Estimated by a model fitted to DFT

{"compound": "tetragonal CuAl2(211)/fcc Co(100)", "method": "ML-estimated r²SCAN+rVV10", "interface separation energy [J/m^2]": 4.18}
{"compound": "α-SeO2(100)/tetragonal Ca3BN3(110)", "method": "ML-estimated r²SCAN+rVV10", "interface separation energy [J/m^2]": 0.98}
{"compound": "cubic ScAl3(100)/cubic CsPbBr3(100)", "method": "ML-estimated r²SCAN+rVV10", "remark": "this method failed a lab check: work of separation", "interface separation energy [J/m^2]": 1.06}
{"compound": "cubic ScPd3(110)/tetragonal BaZrN2(001)", "method": "ML-estimated r²SCAN+rVV10", "remark": "this method failed a lab check: work of separation", "interface separation energy [J/m^2]": 1.58}
{"compound": "rhombohedral Pt2Te3(0001)/trigonal La2O3(0001)", "method": "ML-estimated r²SCAN+rVV10", "remark": "this method failed a lab check: work of separation", "interface separation energy [J/m^2]": 0.47}
{"compound": "Al(111) on CeO2(110)", "method": "ML-estimated r²SCAN+rVV10", "remark": "this method failed a lab check: a work of adhesion's change between two substrates", "work of interfacial separation per unit area [J/m^2]": 1.89}
{"compound": "fluorite-type DyH2(110)/cubic BN(110)", "method": "ML-estimated r²SCAN+rVV10", "remark": "this method failed a lab check: work of separation", "interface separation energy [J/m^2]": 1.7}
{"compound": "C40 TaGe2(0001)/hcp Os(0001)", "method": "ML-estimated r²SCAN+rVV10", "interface separation energy [J/m^2]": 4.39}
{"compound": "hexagonal NbSe2(0001)/α-W(111)", "method": "ML-estimated r²SCAN+rVV10", "interface separation energy [J/m^2]": 2.29}
{"compound": "orthorhombic BiInO3(100)/PuBr3-type DyCl3(010)", "method": "ML-estimated r²SCAN+rVV10", "interface separation energy [J/m^2]": 0.44}
{"compound": "body-centered tetragonal In(101)/cubic ZrC(100)", "method": "ML-estimated r²SCAN+rVV10", "interface separation energy [J/m^2]": 1.52}
{"compound": "P6222 NbSi2(0001) on Fm-3m Au(111)", "method": "ML-estimated r²SCAN+rVV10", "interface separation energy [J/m^2]": 2.69}
{"compound": "P212121 BaSiO3(001) on Fm-3m LiI(111)", "method": "ML-estimated r²SCAN+rVV10", "interface separation energy [J/m^2]": 0.71}
{"compound": "cubic Rb2Se(111)/tetragonal Sr4As2O(001)", "method": "ML-estimated r²SCAN+rVV10", "interface separation energy [J/m^2]": 0.48}
{"compound": "R-3m NaLuS2(0001) on P63/mmc CuScO2(10-10)", "method": "ML-estimated r²SCAN+rVV10", "interface separation energy [J/m^2]": 0.49}
{"compound": "trigonal Sb2Te(0001)/rhombohedral CaUO4(01-12)", "method": "ML-estimated r²SCAN+rVV10", "remark": "this method failed a lab check: work of separation", "interface separation energy [J/m^2]": 0.37}
{"compound": "L12 Ni3Si(100)/CsCl-type NdCd(100)", "method": "ML-estimated r²SCAN+rVV10", "interface separation energy [J/m^2]": 3.66}
{"compound": "Pm-3n W(100) on P21/m Zn3Mo2O9(101)", "method": "ML-estimated r²SCAN+rVV10", "remark": "this method failed a lab check: work of separation", "interface separation energy [J/m^2]": 2.03}
{"compound": "orthorhombic YGe3(010)/tetragonal BaTiO3(100)", "method": "ML-estimated r²SCAN+rVV10", "remark": "this method failed a lab check: work of separation", "interface separation energy [J/m^2]": 3.3}
{"compound": "P63/mmc Os(0001) on R-3 CaSnO3(10-14)", "method": "ML-estimated r²SCAN+rVV10", "remark": "this method failed a lab check: work of separation", "interface separation energy [J/m^2]": 1.7}
{"compound": "anti-ThCr2Si2-type Gd2BiO2(001)/ilmenite-type CaSnO3(10-14)", "method": "ML-estimated r²SCAN+rVV10", "remark": "this method failed a lab check: work of separation", "interface separation energy [J/m^2]": 2.8}
{"compound": "hexagonal ZrNi3(0001)/tetragonal HfO2(100)", "method": "ML-estimated r²SCAN+rVV10", "remark": "this method failed a lab check: work of separation", "interface separation energy [J/m^2]": 1.67}
{"compound": "cubic Ir(111)/scheelite-type SrZnF4(112)", "method": "ML-estimated r²SCAN+rVV10", "remark": "this method failed a lab check: work of separation", "interface separation energy [J/m^2]": 0.8}
{"compound": "P-3m1 CaZn2P2(10-11) on P42/mmc PtS(110)", "method": "ML-estimated r²SCAN+rVV10", "interface separation energy [J/m^2]": 1.44}